Rough figures, taken from calculations and perturbed at random.

We consider α-SrTa₂O₆ (100) covered by rhombohedral LaAlO₃ (101̄4), for which the approximate r²SCAN+rVV10 separation work is about 3.0 J/m².
Method: approximate r²SCAN+rVV10; property: separation work; structure: trigonal Te (101̄0) covered by rock-salt MgO (100); value: about 0.08 J/m².
If approximate r²SCAN+rVV10 is used for trigonal Si₃N₄ (101̄0) covered by L12 VRh₃ (100) (remark: this method failed a lab check: work of separation), the resulting separation work is about 4.0 J/m².
We report the approximate r²SCAN+rVV10 separation work for cubic Ir (111) covered by hexagonal Ti₂InN (0001) as about 6.33 J/m².
The separation work for cubic PbS (100) covered by tetragonal Ba₂SnO₄ (001), according to approximate r²SCAN+rVV10, is 0.54 J/m².
